Estimates, from a fitted model

For each compound: ML-estimated band gap [eV]; ML-estimated Debye temperature [K]
PbPdSF (P4/nmm, #129): 1.18 200
cadmium cobalt oxide Cd0.26Co0.74O: 2.21 400
Ba3Yb2Br2O5: 3.46 250
vanadium silver sulfide VAgS2: 0.70 250
calcium cadmium oxide Ca0.79Cd0.21O (Fm-3m, #225): 4.47 540
Al1.75Mn0.25TeS6: 2.09 250
Cu0.665In0.635Ge0.36Se1.9Te0.1: 1.29 220
calcium barium silver phosphide Ca0.82Ba0.18AgP: 0.98 300
BaCs2GeS4: 3.68 160
Sb2MnI2: 1.50 140
potassium erbium sulfide KEr7S11: 2.31 260
In4SnSe7: 1.76 180
RuSeO: 1.18 450
TbFO: 6.40 410
Rb2ZnGe3S8: 3.23 220
Co0.4Hg0.6TeI: 1.36 120
Ag2Ca4IrO9Ti: 1.56 370
Te2I0.72Cl0.28: 0.98 140
Li2PtC4Br2N4: 3.39 200
MgIn4PSe5: 1.77 200
GdCrS3: 1.08 360
Y0.25Sm0.75VO4: 3.56 420
CsCeZnSe3: 2.41 170
GaTe0.58Se0.42: 1.61 190